Surrogate-model predictions

SiC, Ru interstitial in charge state +1, 4H | surrogate r2SCAN | energy barrier for diffusion (excluding formation) 2.57 eV
zinc-blende GaAs, O interstitial, q = 0 | ML-r2SCAN | migration barrier 1.82 eV
Ge, Co atom at an interstitial site carrying total charge 0, diamond-cubic | ML-predicted HSE06 | migration barrier 0.11 eV
Si, interstitial Re in charge state 0, diamond-cubic | estimated HSE06 | migration barrier 1.63 eV
β-Ga2O3, Si interstitial carrying total charge 0 | ML-estimated HSE06 | migration barrier 0.66 eV
YF3 (Pnma), migration of interstitial Au, orthorhombic, charge +3 | ML-predicted HSE06 | activation energy for migration 2.02 eV
TiSi2, Ag_Si + V_Si complex, C54 | estimated r2SCAN | activation energy for migration 1.4 eV
GaSb (F-43m), Sc_Ga–V_Ga complex in the +3 charge state, zinc-blende | ML-HSE06 | migration barrier 1.78 eV
ZnTe (F-43m), F migration by the vacancy mechanism, zinc-blende, on Te's site, paired with a vacancy of Te, charge -1 | surrogate r2SCAN | migration barrier 1.98 eV
rhombohedral AlLaO3 (R-3c, #167), vanadium hopping between interstitial positions, net charge +5 | surrogate r²SCAN | migration barrier 2.78 eV
YOF, Br interstitial [+1], rhombohedral | surrogate HSE06 | long-range migration barrier 1.32 eV
wurtzite BeO, Be-site P with an adjacent Be vacancy in the +1 charge state | surrogate r2SCAN | energy barrier for diffusion (excluding formation) 2.98 eV
Au, Ge on Au moving with a neighbouring V_Au, fcc | estimated r2SCAN | migration enthalpy 0.54 eV
SiO2 (P3221), diffusing H interstitials in the -1 charge state, α-quartz | estimated r2SCAN | migration barrier 0.77 eV
BAs (F-43m), Be_i in charge state +2, zinc-blende | surrogate r2SCAN | activation energy for migration 1.14 eV
Si2N2O, interstitial W atoms, q = +3, orthorhombic | ML-predicted r2SCAN | rate-limiting migration barrier 1.12 eV
bixbyite Sc2O3, substitutional Y on the Sc sublattice diffusing with a Sc vacancy [-3] | surrogate r2SCAN | diffusion barrier 2.77 eV
CdTe, Ar_i, q = 0, zinc-blende | ML-predicted r2SCAN | energy barrier for diffusion (excluding formation) 0.72 eV
Y3Al5O12, O-site Se with an adjacent O vacancy carrying total charge 0, garnet | ML-predicted r2SCAN | migration barrier 3.7 eV
CaF2, Ge(Ca) diffusing via V(Ca) [-2], fluorite-type | surrogate HSE06 | activation energy for migration 1.8 eV
NiSi2 (Fm-3m), S migration by the vacancy mechanism, fluorite-type, on Si's site, paired with a vacancy of Si | ML-predicted r2SCAN | migration enthalpy 1.55 eV
HfO2, C interstitial, q = +2, polar orthorhombic | ML-estimated r2SCAN | migration barrier 1.06 eV
SiGe (F-43m), Co(i) carrying total charge 0, ordered zinc-blende | ML-predicted HSE06 | migration barrier 0.39 eV
AlN (P63mc), migration of interstitial Co, wurtzite, charge +2 | surrogate HSE06 | activation energy for migration 1.63 eV